Predictions of a model fitted to DFT (not simulated directly)

Task: estimate the ML-vdW-DF-cx result for the (10-12) surface of CaYS2 (P-62m).
Answer: E_vac − E_F 2.79 eV

Task: estimate the ML-DFT-r2SCAN result for CoZnAsO (P4/nmm, no. 129) (remark: without LO-TO splitting).
Answer: highest phonon wavenumber at q = 0 (without LO–TO splitting) 489 1/cm